# Neural-network predictions for known or invented materials

When Mg3Sc6Ti3Mn2Fe4 [P4/nmm] is calculated with ML-r²SCAN, the predicted electronic band gap is 0.0 eV. We ran ML-r²SCAN on the cesium magnesium chloride Cs2MgCl4 [I4/mmm] and found that its predicted electronic band gap is 5.6 eV. We ran ML-r²SCAN on Ir2InGa2 [P4/nmm] and found that its predicted electronic band gap is 0.0 eV. We ran ML-r²SCAN+rVV10 on C10H28Cl4P4Si [P-1] and found that its predicted electronic band gap is 4.3 eV.